| Formula | Space group | Functional | Remark | Result |
|---|---|---|---|---|
| CsTlSeO4 | I-4 | ML-r²SCAN | - | isotopically pure average lattice thermal conductivity at 300 K (r2SCAN, BTE) 0.47 W/(m K) |
| AlAs0.5Sb0.5/InAs0.5P0.5 on InP(001) | - | ML-HSE06 + SOC | this method failed a lab check | barrier height for holes going from AlAs0.5Sb0.5 to InAs0.5P0.5 0.11 eV |
| tetragonal SrGaBi2 | P4/mmm | ML-r²SCAN | - | electrical resistivity at 300 K 41.1 μΩ-cm |
| palladium containing dissolved bismuth at 800 kelvin | - | ML-r²SCAN | - | Gibbs energy of GB segregation -0.38 eV |